{"formula": "Cmcm HfGe2(001)/I-42m Cu2CdSiTe4(001) interface", "xc": "ML-r2SCAN+rVV10 with HSE06 band edges", "remark": "this method failed a lab check", "n-type barrier height [eV]": 0.61}
{"formula": "Im-3m Nb(110)/I4/mmm Th2N2Te(103) interface", "xc": "ML-r2SCAN+rVV10 with HSE06 band edges", "remark": "this method failed a lab check", "n-type barrier height [eV]": 0.51}
{"formula": "Pm-3m HoMg(100)/P-4m2 AlInAs2(100) [zincblende (110)] interface", "xc": "ML-r2SCAN+rVV10 with HSE06 band edges", "remark": "this method failed a lab check; 4f levels left out", "n-type barrier height [eV]": 0.55}
{"formula": "Fd-3m HfMo2(100)/Pnma Ca2GeO4(010) interface", "xc": "ML-r2SCAN+rVV10 with HSE06 band edges", "remark": "this method failed a lab check", "n-type barrier height [eV]": 0.68}
{"formula": "I4/mmm Pt2Si(112)/Fm-3m NaCl(100) interface", "xc": "ML-r2SCAN+rVV10 with HSE06 band edges", "remark": "this method failed a lab check", "n-type barrier height [eV]": 3.55}
{"formula": "Fm-3m Cu(110)/I-42d AgAlS2(101) interface", "xc": "ML-r2SCAN+rVV10 with HSE06 band edges", "remark": "this method failed a lab check", "n-type barrier height [eV]": 1.45}
{"formula": "P6/mmm MgB2(10-10)/Pnnm CaBr2(010) interface, coincidence cell 2", "xc": "ML-r2SCAN+rVV10 with HSE06 band edges", "remark": "this method failed a lab check", "n-type barrier height [eV]": 2.60}
{"formula": "Fd-3m LuIr2(110)/Pnma Ca2Ge(011) interface", "xc": "ML-r2SCAN+rVV10 with HSE06 band edges", "remark": "this method failed a lab check", "n-type barrier height [eV]": 0.60}
{"formula": "R-3c Zr3O(0001)/I-42d MgGeAs2(110) interface", "xc": "ML-r2SCAN+rVV10 with HSE06 band edges", "remark": "this method failed a lab check", "n-type barrier height [eV]": 0.54}
{"formula": "P42/mnm CrO2(110)/Fm-3m PbSe(100) interface", "xc": "ML-r2SCAN+rVV10 with HSE06 band edges", "remark": "this method failed a lab check", "n-type barrier height [eV]": 0.60}
{"formula": "I-4 Ni3P(101) on F-43m BAs(110)", "xc": "ML-r2SCAN+rVV10 with HSE06 band edges", "remark": "this method failed a lab check", "n-type barrier height [eV]": 1.37}
{"formula": "P63/mmc Ti2AlN(0001)/Cmce Ba5Sb4(201) interface", "xc": "ML-r2SCAN+rVV10 with HSE06 band edges", "remark": "this method failed a lab check", "n-type barrier height [eV]": 0.20}
{"formula": "Pm-3m FeCo(110)/P-3m1 MgBr2(0001) interface", "xc": "ML-r2SCAN+rVV10 with HSE06 band edges", "remark": "this method failed a lab check", "n-type barrier height [eV]": 1.70}
{"formula": "Pnma Ir2Si(001)/R-3m Ca2PI(0001) interface", "xc": "ML-r2SCAN+rVV10 with HSE06 band edges", "remark": "this method failed a lab check", "n-type barrier height [eV]": 1.46}
{"formula": "P63/mmc Er(10-11)/Fd-3m La2Zr2O7(110) interface", "xc": "ML-r2SCAN+rVV10 with HSE06 band edges", "remark": "this method failed a lab check; 4f levels left out", "n-type barrier height [eV]": 1.12}
{"formula": "Pm-3m CoAl(110) on P-3m1 CaZn2P2(0001)", "xc": "ML-r2SCAN+rVV10 with HSE06 band edges", "remark": "this method failed a lab check", "n-type barrier height [eV]": 0.70}
{"formula": "Fm-3m HfC(100) on C2/c Y2MoO6(110)", "xc": "ML-r2SCAN+rVV10 with HSE06 band edges", "remark": "this method failed a lab check", "n-type barrier height [eV]": 0.51}
{"formula": "Im-3m Ta(110) on Pnma CaSnO3(100)", "xc": "ML-r2SCAN+rVV10 with HSE06 band edges", "remark": "this method failed a lab check", "n-type barrier height [eV]": -0.12}
{"formula": "P63/m Nb3S4(10-10)/R3c BaB2O4(11-20) interface", "xc": "ML-r2SCAN+rVV10 with HSE06 band edges", "remark": "this method failed a lab check", "n-type barrier height [eV]": 2.20}
{"formula": "C2/m CuAl(001)/Ia-3 Dy2O3(110) interface", "xc": "ML-r2SCAN+rVV10 with HSE06 band edges", "remark": "this method failed a lab check; 4f levels left out", "n-type barrier height [eV]": 1.34}
{"formula": "Fm-3m Ag(111)/F-43m GaP(111)A interface, coincidence cell 2", "xc": "ML-r2SCAN+rVV10 with HSE06 band edges", "remark": "this method failed a lab check", "n-type barrier height [eV]": 1.38}
{"formula": "P4/nmm ZrSiSe(001)/R-3m Ba3Nb2O8(01-12) interface", "xc": "ML-r2SCAN+rVV10 with HSE06 band edges", "remark": "this method failed a lab check", "n-type barrier height [eV]": 3.06}
{"formula": "Cmcm YGe3(010) on Fm-3m SnF3(100)", "xc": "ML-r2SCAN+rVV10 with HSE06 band edges", "remark": "this method failed a lab check", "n-type barrier height [eV]": 0.62}
{"formula": "I-43m Pd16S7(110)/R-3m YOF(0001) interface", "xc": "ML-r2SCAN+rVV10 with HSE06 band edges", "remark": "this method failed a lab check", "n-type barrier height [eV]": 3.53}
{"formula": "P63/mmc Ti2AlC(0001)/P-4m2 InGaSb2(001) [zincblende (100)] interface", "xc": "ML-r2SCAN+rVV10 with HSE06 band edges", "remark": "this method failed a lab check", "n-type barrier height [eV]": 0.05}
{"formula": "R3m NiS(02-21)/P-3m1 SrMg2Sb2(0001) interface", "xc": "ML-r2SCAN+rVV10 with HSE06 band edges", "remark": "this method failed a lab check", "n-type barrier height [eV]": 1.12}
{"formula": "P-6m2 MoP(10-10)/Pm-3m BaZrO3(100) interface", "xc": "ML-r2SCAN+rVV10 with HSE06 band edges", "remark": "this method failed a lab check", "n-type barrier height [eV]": 1.94}
{"formula": "Pm-3n Nb3Ge(111) on P63/m Ba4Ta2O9(0001)", "xc": "ML-r2SCAN+rVV10 with HSE06 band edges", "remark": "this method failed a lab check", "n-type barrier height [eV]": 1.23}
{"formula": "Pmmn CuTe(001)/F-43m BAs(110) interface", "xc": "ML-r2SCAN+rVV10 with HSE06 band edges", "remark": "this method failed a lab check", "n-type barrier height [eV]": 1.28}
{"formula": "I4/mcm CuAl2(101)/P2/c InNbO4(010) interface", "xc": "ML-r2SCAN+rVV10 with HSE06 band edges", "remark": "this method failed a lab check", "n-type barrier height [eV]": 0.66}
{"formula": "Pbcn Mo2C(010)/C2/m Al2O3(100) interface", "xc": "ML-r2SCAN+rVV10 with HSE06 band edges", "remark": "this method failed a lab check", "n-type barrier height [eV]": 2.12}
{"formula": "P63/mmc Hf3Al3C5(0001)/Pna21 BiInO3(110) interface, coincidence cell 2", "xc": "ML-r2SCAN+rVV10 with HSE06 band edges", "remark": "this method failed a lab check", "n-type barrier height [eV]": 1.56}